compound; space group; case; theory; median lifetime (heat carriers) [ps]
Sn2InCd4Ge2P9; I-4; at a temperature of 300 K; ML-r²SCAN; 143
RbC2O2; C2/m; at a temperature of 300 K; ML-r2SCAN+U; 3.33
Sn2Sr3O7; I4/mmm; at a temperature of 300 K; ML-r²SCAN; 2.23
Sr2GeSe4; Ama2; at 300 K; ML-r2SCAN+rVV10; 4.02
CaCl2O2; P-3m1; at a temperature of 300 K; ML-r²SCAN; 3.49
Li3AgO2; Ibam; at 300 K; ML-r²SCAN; 9.8
NbBe2LaN4; Pmn21; at a temperature of 300 K; ML-r²SCAN; 10.8
ZnPr2BaS5; I4/mcm; at a temperature of 300 K; ML-r²SCAN; 7.3
Ga2Mn2MgCa12O20; Fd-3m; at a temperature of 300 K; ML-r²SCAN; 12.3
Sr6CdZrB6O18; R-3; at a temperature of 300 K; ML-r²SCAN; 4.8
SrPSeO6; P-31c; at a temperature of 300 K; ML-r²SCAN; 7.4
Fr2Pt3Se4; Fmmm; at 300 K; ML-r2SCAN+rVV10; 12.4
Pr2Se3O9; I4/m; at a temperature of 300 K; ML-r²SCAN; 6.6
CaSiN2; P21/c; at 300 K; ML-r²SCAN; 1.99
GaBe4Ge8B7O32; I41/acd; at a temperature of 300 K; ML-r²SCAN; 25.3
La2OS2; P21/c; at 300 K; ML-r²SCAN; 15.7